Output of a DFT surrogate for real and hypothetical materials:

La (lanthanum) [P6$_3$/mmc], dilute limit of Mo doping by ML-r²SCAN -> E$_{sol}$ relative to the pure solute element 1.47 eV
tetragonal AgAlSe$_2$(110) covered by hexagonal Zr$_5$Si$_3$(10$\bar{1}$0), lattice match 3 by ML-r2SCAN+rVV10 with HSE06 band edges (remark: this method failed a lab check) -> E$_c$ − E$_F$ at the interface 0.50 eV
TlTeO$_3$ [C2/m] by ML-r²SCAN -> effective hole mass 1.66 m₀
LiNaS$_2$O$_7$ [Pmmn], (032) surface by ML-r2SCAN+rVV10 -> ionization potential (IP) 7.84 eV